# Output of a DFT surrogate for materials that may not exist (not simulated directly)

Li₅As₃P₂Se₁₀ [I4̄]; ML-r2SCAN+rVV10; modulus of rigidity (G): 10.0 GPa